Within ML-r2SCAN with HSE06 band edges, Cl on O's site in MgTi2O5 (space group Cmcm) (remark: further charges may be stable) is found to have a (0/1-) charge transition level above the VBM of 4.45 eV.
Within ML-DD-RSH-CAM, B-site Y (YB) in CsNbB$_{2}$O$_{6}$ (space group Pmn2$_{1}$, no. 31) (remark: further charges may be stable) is found to have a (0/1-) charge transition level above the VBM of 5.90 eV.
Vanadium replacing Hg in Be1 Hg1 Te2 (space group I-42d) was studied in ML-r2SCAN+rVV10 with HSE06 band edges (remark: further charges may be stable), where its (0/1-) charge transition level above the VBM equals 1.82 eV.
Al-site Si (SiAl) in K$_{3}$Al$_{2}$As$_{3}$ (space group P2$_{1}$/m, no. 11) was studied in ML-DD-RSH-CAM (remark: further charges may be stable), where its (0/1-) charge transition level above the VBM equals 2.00 eV.
Within ML-r2SCAN with HSE06 band edges, N on S's site in AgCo2AsS4 (space group I-42m) (remark: further charges may be stable) is found to have a (0/1-) charge transition level above the VBM of 0.38 eV.
Within ML-HSE06, As-site Si (SiAs) in Ti$_{2}$RhIrAs$_{2}$ (space group Pm, no. 6) (remark: further charges may be stable) is found to have a (0/1-) charge transition level above the VBM of 0.00 eV.
O-site N (NO) in Ca$_{4}$Al$_{2}$Si$_{2}$O$_{11}$ (space group C2, no. 5) was studied in ML-r2SCAN with HSE06 band edges (remark: further charges may be stable), where its (0/1-) charge transition level above the VBM equals 1.78 eV.
Within ML-HSE06, N-site C (CN) in Sr$_{2}$GaGeN (space group P2$_{1}$/m, no. 11) (remark: further charges may be stable) is found to have a (0/1-) charge transition level above the VBM of 0.17 eV.
Antisite Ta on the In sublattice (TaIn) in indium tantalate (space group P2/c, no. 13) was studied in ML-HSE06 (remark: further charges may be stable), where its (0/1-) charge transition level above the VBM equals 5.12 eV.
Within ML-r2SCAN with HSE06 band edges, antisite Al on the Ge sublattice (AlGe) in AgAlGeS$_{4}$ (space group I$\bar{4}$, no. 82) (remark: further charges may be stable) is found to have a (0/1-) charge transition level above the VBM of 0.72 eV.
Within ML-r2SCAN with HSE06 band edges, Pt-site Rh (RhPt) in platinum dioxide (space group Pnnm, no. 58) (remark: further charges may be stable) is found to have a (0/1-) charge transition level above the VBM of 0.93 eV.
Within ML-r2SCAN+rVV10 with HSE06 band edges, S-site Cs (CsS) in In$_{4}$S$_{3}$ (space group Cmc2$_{1}$, no. 36) (remark: further charges may be stable) is found to have a (0/1-) charge transition level above the VBM of 0.63 eV.